compound  method  remark  valence band offset of the first layer with respect to the second layer [eV]
interface of Al0.125Ga0.875P0.5Sb0.5 with AlGaAs (93.75% Al) grown on Al0.375Ga0.625As(001)  ML-HSE06 + spin-orbit coupling  this method failed a lab check  0.93
interface of AlAs with Al0.625Ga0.375As0.4375Sb0.5625 grown on In0.75Al0.25As(001)  ML-HSE06 + spin-orbit coupling  this method failed a lab check  -0.49
interface of AlAsSb (62.5% Sb) with GaAsSb (81.25% Sb) grown on GaSb(001)  ML-HSE06 + spin-orbit coupling  this method failed a lab check  -0.53
interface of GaPSb (81.25% Sb) with InAlP (25% In) grown on GaAs(001)  ML-HSE06 + spin-orbit coupling  this method failed a lab check  1.73
In0.25Al0.75Sb/InAs on GaSb(110)  ML-HSE06 + spin-orbit coupling  this method failed a lab check  0.45
interface of InGaAs (56.25% In) with Cd0.6875Mg0.3125S0.125Se0.875 grown on InP(001)  ML-HSE06 + spin-orbit coupling  this method failed a lab check  1.08
interface of In0.8125Ga0.1875As0.6875P0.3125 with AlAs grown on Al0.625Ga0.375As0.4375Sb0.5625(001)  ML-HSE06 + spin-orbit coupling  this method failed a lab check  0.25
interface of GaN with Mg0.125Cd0.125Zn0.75O grown on ZnO(10−10)  ML-HSE06 + spin-orbit coupling  this method failed a lab check  0.06
GaAs/In0.1875Al0.75Ga0.0625As on InP(001)  ML-HSE06 + spin-orbit coupling  this method failed a lab check  0.49
interface of GeSn (6.25% Sn) with Al0.6875Ga0.3125As0.125P0.875 grown on AlAs0.375P0.625(001)  ML-HSE06 + spin-orbit coupling  this method failed a lab check  1.66
interface of InAs with In0.25Al0.4375Ga0.3125Sb grown on In0.3125Ga0.6875Sb(110)  ML-HSE06 + spin-orbit coupling  this method failed a lab check  -0.35
interface of Al0.875Ga0.125As0.625P0.375 with InGaP (56.25% In) grown on Al0.6875Ga0.3125As(001)  ML-HSE06 + spin-orbit coupling  this method failed a lab check  -0.14
interface of Al0.125Ga0.875As0.625Sb0.375 with AlAsSb (87.5% Sb) grown on AlAs0.6875Sb0.3125(001)  ML-HSE06 + spin-orbit coupling  this method failed a lab check  -0.09
interface of InGaAs (37.5% In) with In0.125Al0.6875Ga0.1875P grown on GaAs(001)  ML-HSE06 + spin-orbit coupling  this method failed a lab check  0.89
interface of In0.6875Ga0.3125As0.4375P0.5625 with In0.375Al0.5Ga0.125P grown on GaAs(001)  ML-HSE06 + spin-orbit coupling  this method failed a lab check  0.64
interface of In0.0625Al0.75Ga0.1875N with AlN grown on GaN(0001)  ML-HSE06 + spin-orbit coupling  this method failed a lab check  0.06
interface of AlAsP (37.5% P) with HgZnS (18.75% Hg) grown on GaP(110)  ML-HSE06 + spin-orbit coupling  this method failed a lab check  0.87
interface of InAsP (75% P) with Al0.75Ga0.25As0.3125Sb0.6875 grown on Al0.25Ga0.75Sb(001)  ML-HSE06 + spin-orbit coupling  this method failed a lab check  -0.35
interface of Si with Al0.1875Ga0.8125As0.5P0.375Sb0.125 grown on Ge(001)  ML-HSE06 + spin-orbit coupling  this method failed a lab check  -0.04
AlSb/InAs0.8125Sb0.1875 on InAs(110)  ML-HSE06 + spin-orbit coupling  this method failed a lab check  0.01
In0.375Al0.625As/In0.375Al0.625As0.5P0.5 on GaAs(001)  ML-HSE06 + spin-orbit coupling  this method failed a lab check  0.31
Si0.03125Ge0.96875/In0.1875Ga0.8125As0.75Sb0.25 on Si0.75Ge0.25(110)  ML-HSE06 + spin-orbit coupling  this method failed a lab check  0.07
interface of InGaSb (25% In) with Al0.3125Ga0.6875As0.875Sb0.125 grown on GaAs(001)  ML-HSE06 + spin-orbit coupling  this method failed a lab check  1.21
In0.3125Al0.5Ga0.1875As/In0.5625Ga0.4375As on InP(001)  ML-HSE06 + spin-orbit coupling  this method failed a lab check  -0.22